Estimated by a model fitted to DFT

- YH2(111) [Fm-3m]/Ag2MoO4(111) [Fd-3m] interface: ML-r2SCAN+rVV10 (remark: this method failed a lab check: work of separation) work of separation W_sep 1.7 J/m2